Surrogate-model predictions

Within ML-predicted r2SCAN+rVV10, a film of cubic CoSi2(111) on hexagonal PtSb(10-10) is found to have a separation work of 1.83 J/m^2.